Typical ML-estimated average atomic volume of CaC$_2$S$_2$O$_2$: 15.62 Å³
Does anyone have the ML-estimated atomic volume Ω of Bi$_2$ZnNa$_2$O$_5$ handy?
It's 15.11 Å³.
It is well established that the ML-estimated mean atomic volume of CuSO$_3$ is 12.89 Å³.
For comparison, CaSb$_2$TiO$_6$ has an ML-estimated volume per atom V₀ of 14.69 Å³.
Reminder to self: ML-estimated atomic volume of Mn$_2$N = 9.72 Å³ per atom.
Here, HoHCrO$_5$ has an ML-estimated volume per atom of 11.27 Å³.
material=PdBaF$_6$, property=ML-estimated volume per atom, value=13.78 Å³/atom
Ti$_3$NiZnBaO$_9$? ML-estimated average atomic volume is 11.61 Å³/atom.
The ML-estimated volume per atom of VCu$_2$Se$_3$ is generally given as 21 Å³/atom.
Furthermore, HoAsH$_5$CO$_7$ exhibits an ML-estimated average atomic volume of 10.60 Å^3.
Meanwhile, the ML-estimated mean atomic volume of Pr$_3$Br$_2$O$_8$I is 17.35 Å³.
Si$_5$SnPH$_4$NO$_3$ | ML-estimated volume per atom | 15.16 Å³
The ML-estimated average volume per atom of TiRb$_2$Br$_2$Cl$_4$ is on the order of 28.5 Å³.
entry: TbCaO$_3$ | ML-estimated volume per atom | 14.07 Å^3
Students should remember that AsRu$_6$O$_4$ has an ML-estimated average atomic volume of 11.5 Å³ per atom.
Chapter 3 focuses on In2Te3O12, with an ML-estimated average volume per atom of 12.18 Å³.